Estimates, from a fitted model

Columns: ML-estimated formation energy [eV per atom]; ML-estimated volume per atom [Å³]
Tb3AuO6 | -2.99 13.82
Dy2Ag4W2S11 | -0.92 21.3
OsB3 | -0.26 8.46
Al2NiS4 | -1.13 18.37
Ag3Rh2F9 | -1.52 13.36
Cu2N2 | 0.50 11.39
orthorhombic CsSn2F5 [Imma] | -2.53 20.4
RuI4 | -0.16 35.3
Sr2P2Pd | -1.11 23.7
monoclinic TeBr4 [C2/c] | -0.39 35.3
Sm0.6Ce0.4CoO2.982 | -2.63 11.20
Dy0.9Gd0.1O0.96 | -3.15 14.56
Te2NdIn | -1.14 32.2
Ga0.98Al0.02Cl3 | -1.39 29.7
Na9CaMg2As5 | -0.70 24.3
PdSnO3 | -1.41 12.18
CdBr3 [R-3] | -0.93 29.8
Pr2Nb4SiSb3 | -0.70 21.7
Nd2Eu | -0.04 39.8
LuBr3 | -2.12 33.2
La(TeO4)H | -2.17 14.40
SrBeH4N4O10 | -0.96 11.25
Cu16Sn5PtS20 | -0.42 19.38
CoCa0.9118Zn0.0282O2 | -2.22 12.34